ML-DFT-HSE06 gives antimony-sulfur glass (45 at.% Sb and 55 at.% S) (remark: a learned potential made the glass) a predicted electronic band gap ignoring tail states of 2.13 eV.
ML-r²SCAN+rVV10 gives Ca$_2$SrSb (space group Fm$\bar{3}$m, #225) a predicted band-gap energy of 0.00 eV.